| Crystal | Symmetry | Method | Remark | Result |
|---|---|---|---|---|
| Ba1 Li2 O7 Ta2 | P312, #149 | ML-r2SCAN meta-GGA | - | electron density-of-states effective mass 1.4 m0 |
| Al3 Ge1 Se2 | P31m, #157 | ML-r2SCAN meta-GGA | - | elastic stiffness constant C13 14 GPa |
| Ga1 Ge2 Pd1 | P4/mmm, #123 | ML-r2SCAN meta-GGA | probably metallic, and in good metals electrons carry most of the heat | minimum phonon thermal conductivity 0.58 W m⁻¹ K⁻¹ |
| Cl2 H2 Ti1 | C2/m, #12 | ML-r2SCAN shifted to the HSE06 gap with spin–orbit coupling | - | predicted excess of the optical onset over the energy gap 0.10 eV |